Approximate values from a learned model for materials that may not exist (not first-principles results):

- amorphous 50.9BaO-33.5SiO2-12.1Ta2O5-3.5Y2O3 (mol%): ML-r2SCAN with HSE06's shift (remark: a learned potential made the glass; this method failed a lab check) predicted E_Tauc 5.44 eV
- amorphous 95.8PbO-4.2B2O3 (mol%): ML-r2SCAN with HSE06's shift (remark: a learned potential made the glass; this method failed a lab check) predicted E_Tauc 2.70 eV
- amorphous Si49Mo39B12 oxide: ML-r2SCAN with HSE06's shift (remark: a learned potential made the glass; this method failed a lab check) predicted E_Tauc 4.32 eV
- amorphous 78SiO2-13.4P2O5-8.5Y2O3 (mol%): ML-r2SCAN with HSE06's shift (remark: a learned potential made the glass; this method failed a lab check) predicted E_Tauc 6.96 eV
- a-Ge28Si28Se44: ML-r2SCAN with HSE06's shift (remark: a learned potential made the glass; this method failed a lab check) predicted E_Tauc 1.19 eV
- amorphous 75.4HfO2-9.3Al2O3-15.3WO3 (mol%): ML-r2SCAN with HSE06's shift (remark: a learned potential made the glass; this method failed a lab check) predicted E_Tauc 4.24 eV
- amorphous 56.6HfO2-15.6Ta2O5-27.7MgO (mol%): ML-r2SCAN with HSE06's shift (remark: a learned potential made the glass; this method failed a lab check) predicted E_Tauc 5.06 eV
- a-Ge59Sb23Te18: ML-r2SCAN with HSE06's shift (remark: a learned potential made the glass; this method failed a lab check) predicted E_Tauc 0.27 eV
- a-Sn22S40Se29Te9: ML-r2SCAN with HSE06's shift (remark: a learned potential made the glass; this method failed a lab check) predicted E_Tauc 1.21 eV
- amorphous 56.8SiO2-12.4Nb2O5-24.9TiO2-5.9Al2O3 (mol%): ML-r2SCAN with HSE06's shift (remark: a learned potential made the glass; this method failed a lab check) predicted E_Tauc 4.52 eV
- amorphous Zn57Mg20W14Sn9 oxide: ML-r2SCAN with HSE06's shift (remark: a learned potential made the glass; this method failed a lab check) predicted E_Tauc 3.47 eV
- amorphous 43.5In2O3-17.7Y2O3-19.4WO3-19.4SiO2 (mol%): ML-r2SCAN with HSE06's shift (remark: a learned potential made the glass; this method failed a lab check) predicted E_Tauc 3.72 eV
- amorphous 62.1TeO2-29La2O3-9Al2O3 (mol%): ML-r2SCAN with HSE06's shift (remark: a learned potential made the glass; this method failed a lab check) predicted E_Tauc 3.85 eV
- amorphous B oxynitride with 50% N: ML-r2SCAN with HSE06's shift (remark: a learned potential made the glass; this method failed a lab check) predicted E_Tauc 5.09 eV
- amorphous Ca51Mg49 oxide: ML-r2SCAN with HSE06's shift (remark: a learned potential made the glass; this method failed a lab check) predicted E_Tauc 4.32 eV
- amorphous 43Ta2O5-26Bi2O3-21Al2O3-10Nb2O5 (mol%): ML-r2SCAN with HSE06's shift (remark: a learned potential made the glass; this method failed a lab check) predicted E_Tauc 4.23 eV
- amorphous As21Te41Si38: ML-r2SCAN with HSE06's shift (remark: a learned potential made the glass; this method failed a lab check) predicted E_Tauc 1.09 eV
- a-Ge29Sb9Te35Se27: ML-r2SCAN with HSE06's shift (remark: a learned potential made the glass; this method failed a lab check) predicted E_Tauc 0.80 eV
- a-Si0.69Ti0.31O1.085N0.61: ML-r2SCAN with HSE06's shift (remark: a learned potential made the glass; this method failed a lab check) predicted E_Tauc 3.55 eV
- a-Si0.48Al0.29Ca0.23O0.348N0.851: ML-r2SCAN with HSE06's shift (remark: a learned potential made the glass; this method failed a lab check) predicted E_Tauc 4.53 eV
- a-B0.64Ca0.23Sr0.13O0.418N0.601: ML-r2SCAN with HSE06's shift (remark: a learned potential made the glass; this method failed a lab check) predicted E_Tauc 4.43 eV
- a-Al0.85Si0.15O1.393N0.121: ML-r2SCAN with HSE06's shift (remark: a learned potential made the glass; this method failed a lab check) predicted E_Tauc 5.46 eV
- amorphous 65.8Ta2O5-14.4La2O3-19.8HfO2 (mol%): ML-r2SCAN with HSE06's shift (remark: a learned potential made the glass; this method failed a lab check) predicted E_Tauc 4.79 eV
- a-Ge50S26Ta24: ML-r2SCAN with HSE06's shift (remark: a learned potential made the glass; this method failed a lab check) predicted E_Tauc 1.36 eV
- a-In26Ge8Se66: ML-r2SCAN with HSE06's shift (remark: a learned potential made the glass; this method failed a lab check) predicted E_Tauc 1.44 eV
- amorphous Hf75Ti22Nb3 oxide: ML-r2SCAN with HSE06's shift (remark: a learned potential made the glass; this method failed a lab check) predicted E_Tauc 4.29 eV
- amorphous 47CaO-36HfO2-17TiO2 (mol%): ML-r2SCAN with HSE06's shift (remark: a learned potential made the glass; this method failed a lab check) predicted E_Tauc 4.67 eV
- amorphous 55Nb2O5-45SiO2 (mol%): ML-r2SCAN with HSE06's shift (remark: a learned potential made the glass; this method failed a lab check) predicted E_Tauc 4.34 eV
- amorphous Si4Ge6Te83Se7: ML-r2SCAN with HSE06's shift (remark: a learned potential made the glass; this method failed a lab check) predicted E_Tauc 0.60 eV
- a-Si0.82B0.18O1.057N0.569: ML-r2SCAN with HSE06's shift (remark: a learned potential made the glass; this method failed a lab check) predicted E_Tauc 5.36 eV
- amorphous 54Ta2O5-46Y2O3 (mol%): ML-r2SCAN with HSE06's shift (remark: a learned potential made the glass; this method failed a lab check) predicted E_Tauc 4.95 eV
- a-Ge59In18S23: ML-r2SCAN with HSE06's shift (remark: a learned potential made the glass; this method failed a lab check) predicted E_Tauc 0.40 eV